Machine-learning estimates for materials that may not exist (not simulated directly)

Formula & Space group & Method & Compression modulus [GPa] \\
\hline
Fe6AlSi5 & Immm & ML-r²SCAN & 266 \\